However they are worded, all statements below give machine-learned estimates of the named method's results, not calculations or measurements. Some random noise has been added.

For one Ni atom in an interstitial position at the interface between Hf5Si3 and Si(111) (remark: an idealized interface), ML-r2SCAN gives the dopant segregation energy (best interface site relative to the semiconductor interior, negative if the interface is preferred) as about -1.6 eV.
If you need the interfacial segregation energy for a substitutional Bi atom located at the SiGe3(001)/amorphous ZrO1.71N0.19 boundary (remark: an idealized interface; a learned potential made the glass), ML-r2SCAN gives -1.70 eV.
For the best-site segregation energy (interface minus semiconductor interior) of an interface between amorphous Dy0.6Hf0.4O1.7 and SiGe3(001) containing the Ga-on-Si substitution (remark: an idealized interface; a learned potential made the glass), ML-r2SCAN yields -0.6 eV.
For one Sb atom in place of a host Si atom placed at the amorphous TiO2-on-Si(001) interface (remark: an idealized interface; a learned potential made the glass), ML-r2SCAN gives the solute segregation energy (energy with the dopant at its preferred interface site less that with it in the semiconductor) as -0.91 eV.
Here the energy of segregation (dopant at the optimal interface site minus dopant in the semiconductor) for the RhSi/Si(001) interface with Bi on the Si sublattice (remark: an idealized interface) is given by ML-r2SCAN as -1.1 eV.
